# Learned estimates of DFT results for possibly hypothetical materials

Task: estimate the ML-HSE06+SOC result for GaAs0.875Sb0.125/Al0.5Ga0.5As0.9375P0.0625 on AlAs0.75Sb0.25(001) (remark: this method failed a lab check).
Answer: electron barrier from the first layer into the second 0.47 eV

Q: What does ML-HSE06+SOC give for the In0.5Al0.5As0.5625P0.4375/InxAl1−xAs (x = 0.75) heterojunction (substrate: GaSb(001)) (remark: this method failed a lab check)?
A: The electron barrier from the first layer into the second is -0.47 eV.

Task: estimate the ML-HSE06+SOC result for the CdTe/InxAl1−xSb (x = 0.875) heterojunction (substrate: InSb(110)) (remark: this method failed a lab check).
Answer: electron barrier from the first layer into the second -0.38 eV

Q: What does ML-HSE06+SOC give for the In0.75Ga0.25As0.1875P0.8125/In0.25Al0.75As0.5625Sb0.4375 heterojunction (substrate: InP(001)) (remark: this method failed a lab check)?
A: The electron barrier from the first layer into the second is 0.72 eV.

Task: estimate the ML-HSE06+SOC result for the In0.1875Al0.6875Ga0.125N/AlxGa1−xN (x = 0.6875) heterojunction (substrate: Al0.54Ga0.46N(10−10)) (remark: this method failed a lab check).
Answer: electron barrier from the first layer into the second 0.62 eV

Task: estimate the ML-HSE06+SOC result for InAs/Al0.9375Ga0.0625Sb on Zn0.3125Mg0.6875Te(110) (remark: this method failed a lab check).
Answer: electron barrier from the first layer into the second 1.66 eV

Q: What does ML-HSE06+SOC give for In0.6875Al0.3125P/In0.6875Al0.3125As on AlAs(001) (remark: this method failed a lab check)?
A: The electron barrier from the first layer into the second is -0.44 eV.

Q: What does ML-HSE06+SOC give for the InxGa1−xSb (x = 0.4375)/ZnTe heterojunction (substrate: AlAs0.125Sb0.875(001)) (remark: this method failed a lab check)?
A: The electron barrier from the first layer into the second is 0.75 eV.

Q: What does ML-HSE06+SOC give for the In0.875Al0.125As0.625P0.375/GaAs1−xPx (x = 0.1875) heterojunction (substrate: InP(001)) (remark: this method failed a lab check)?
A: The electron barrier from the first layer into the second is 0.13 eV.

Task: estimate the ML-HSE06+SOC result for the Al0.875Ga0.125As0.0625P0.9375/GaAs1−xSbx (x = 0.25) heterojunction (substrate: GaSb(001)) (remark: this method failed a lab check).
Answer: electron barrier from the first layer into the second -0.15 eV

Q: What does ML-HSE06+SOC give for the AlxGa1−xAs (x = 0.8125)/Si1−xGex (x = 0.40625) heterojunction (substrate: ZnSe(001)) (remark: this method failed a lab check)?
A: The electron barrier from the first layer into the second is -0.35 eV.

Task: estimate the ML-HSE06+SOC result for the AlxGa1−xAs (x = 0.375)/In0.3125Ga0.6875P0.125Sb0.875 heterojunction (substrate: InP(001)) (remark: this method failed a lab check).
Answer: electron barrier from the first layer into the second 0.12 eV

Task: estimate the ML-HSE06+SOC result for the In0.3125Al0.3125Ga0.375N/ZnO heterojunction (substrate: ZnO(0001)) (remark: this method failed a lab check).
Answer: electron barrier from the first layer into the second 0.07 eV

Task: estimate the ML-HSE06+SOC result for the Si1−xGex (x = 0.28125)/Si1−xSnx (x = 0.09375) heterojunction (substrate: Al0.5Ga0.5As(001)) (remark: this method failed a lab check).
Answer: electron barrier from the first layer into the second -0.01 eV

Q: What does ML-HSE06+SOC give for the InxGa1−xAs (x = 0.9375)/AlAs heterojunction (substrate: In0.75Al0.25As(001)) (remark: this method failed a lab check)?
A: The electron barrier from the first layer into the second is 0.81 eV.

Q: What does ML-HSE06+SOC give for AlAs0.0625Sb0.9375/GaP0.375Sb0.625 on GaSb(001) (remark: this method failed a lab check)?
A: The electron barrier from the first layer into the second is -0.67 eV.